Formula & Theory & Interfacial energy [J/m²] \\
\hline
Nb3Ir on CdZnTe2(110) & ML-r²SCAN & 1.19 \\
Cr$_3$Si on a GaSb(100) substrate & ML-r²SCAN & 2.03 \\